# Approximate values from a learned model for known or invented materials (not simulated directly)

With ML-r²SCAN+rVV10, we obtain for CsSrSbCl6 (P312) a hole mass of 16.7 m_e.

Calculations on Cr_Te in trigonal tellurium (P3121, No. 152) with ML-r²SCAN+rVV10 with HSE06 band edges (remark: further charges may be stable) yield a transition level above valence band (+1/0) of 0.01 eV.

With ML-r2SCAN, we obtain for Sc2CGa (P63/mmc) a shear modulus of 57 GPa.

With an ML model of a dielectric-dependent hybrid + SOC, we obtain for β-Al1.25In0.25Ga0.5O3/β-AlIn0.5Ga0.5O3, coherently strained to (−201)-oriented β-Lu2O3 (remark: this method failed a lab check) an electron barrier from the first layer into the second of -0.39 eV.

With ML-r²SCAN+rVV10, we obtain for the ML MoSe2/Ir(111) interface a unrelaxed work of separation of 1.24 J/m².

Calculations on orthorhombic AuCu4Ge (Imma, No. 74) with ML-r2SCAN yield a phonon-limited resistivity at 300 K of 10.1 μΩ cm.

Calculations on BaTiO3/CaZr0.75Sn0.25O3, coherently strained to (001)-oriented SrTiO3 with an ML model of a dielectric-dependent hybrid + SOC (remark: this method failed a lab check) yield an electron barrier from the first layer into the second of 2.51 eV.

Calculations on rhombohedral In2LaS4 (R-3m, No. 166) with ML-rev-vdW-DF2 yield a formation energy of -1.07 eV/atom.